| formula | symmetry | system | method | remark | result |
|---|---|---|---|---|---|
| Al0.9375Ga0.0625As0.6875P0.3125/Si0.3125Ge0.6875 on GaAs(001) | - | - | ML-HSE06 + spin-orbit coupling | this method failed a lab check | CBO (Si0.3125Ge0.6875 relative to Al0.9375Ga0.0625As0.6875P0.3125) 0.1 eV |
| glassy Ba22Ga13Se65 | - | - | ML-r2SCAN+rVV10 | a learned potential made the glass | mass density ρ_m 4.9 g/cm3 |
| Al3 Ba1 Rh1 Sb1 Sr1 | No. 46 | - | ML-r²SCAN | - | Drude plasma energy ħΩ_p 2.8 eV |
| La31ZrCo3Rh9 | P6/mmm | Co and Rh on each other's sites, charge: 0 | ML-r²SCAN | - | energy required to interchange two atoms on nearby lattice sites 0.0 eV |
| As1 La1 Ni1 O6 | No. 182 | - | ML-r2SCAN, quasi-harmonic to first order | - | r²SCAN orientation-averaged coefficient of linear thermal expansion at room temperature 4 10⁻⁶/K |
| amorphous Sr0.6N0.4O1.6/Ge stack | - | - | ML-r2SCAN with hybrid band edges | a learned potential made the glass; this method failed a lab check | conduction band offset (Sr0.6N0.4O1.6 minus Ge) 2.2 eV |
| Ni3Nb on amorphous HfSiO4 | - | - | ML-r²SCAN | a learned potential made the glass | rigid work of separation 1.3 J/m2 |
| LaCu2/CdTe (001) | - | - | ML-r²SCAN | - | interface energy -1.1 J/m2 |